# ML estimates for possibly hypothetical materials

When the (110) face of SnPb4S3 [I4/mmm, No. 139] is calculated with ML-r²SCAN, the E_ads(F) from r2SCAN is -0.14 eV.

When the (112) surface of Cu5Ni6 [Immm] is calculated with ML-r²SCAN, the WF is 4.86 eV.

When the (010) face of Al3Co6Ni [P2_1/m, No. 11] is calculated with ML-r²SCAN, the WF is 4.83 eV.

When the junction between β-Al0.75In0.25GaO3 and β-Al1.25Ga0.75O3 on a (010) β-Al0.5Ga1.5O3 substrate is calculated with an ML model of a dielectric-dependent hybrid+SOC (remark: this method failed a lab check), the valence band discontinuity ΔEv (positive if higher in β-Al0.75In0.25GaO3) is 0.10 eV.

When glassy Hf15.4Zr9.8Al9.8O65 is calculated with ML-r2SCAN+rVV10 (remark: a learned potential made the glass), the formation energy per atom (E_form) is -3.58 eV per atom.

We ran ML-r²SCAN on Sn2CdTb [P4/mmm, No. 123] and found that its shear modulus of elasticity is 23.2 GPa.

We ran ML-r²SCAN on glassy In37.7Mg2.8O59.4 (remark: a learned potential made the glass) and found that its DC dielectric constant is 15.7.

When glassy Zn28.6Al6.6Sn6.6Si2.2O56 is calculated with ML-r²SCAN (remark: a learned potential made the glass), the DC dielectric constant is 12.1.

We ran ML-r²SCAN on Sc2RhAg [Fm-3m] and found that its ρ(300 K) is 13.7 micro-ohm cm.

We ran ML-r²SCAN on Mg2K2Si2O7 [P-31m, No. 162] (remark: without LO-TO splitting) and found that its highest phonon wavenumber at q = 0 (without LO–TO splitting) is 987 1/cm.

We ran ML-r²SCAN on AuLuBaSe3 [Cmcm, No. 63] and found that its heat of formation is -1.70 eV per atom.

When NiTiHf [C2/m, No. 12] is calculated with ML-r²SCAN, the heat of formation is -0.29 eV per atom.

When the (10-1) face of Na3Al3Te3WS6 [P2_1/m, No. 11] (from the bulk band edges) is calculated with ML-r2SCAN+rVV10, the E_vac − E_VBM is 5.27 eV.

We ran ML-r2SCAN+rVV10 on In2BaSe4 [Cccm, No. 66] and found that its r2SCAN-BTE orientationally averaged lattice thermal conductivity at 300 K in the isotopically pure limit is 2.03 W m⁻¹ K⁻¹.

We ran ML-r2SCAN+rVV10 on Mn4H4CdN6S4 [C2/c, No. 15] and found that its effective mass of a hole (m*h) is 2.34 m_e.

We ran an ML model of a dielectric-dependent hybrid+SOC on Y0.5Bi0.5Sc0.5In0.5O3/PbTiO3 on YScO3(001) (remark: this method failed a lab check) and found that its conduction band discontinuity ΔEc (positive if higher in PbTiO3) is -1.68 eV.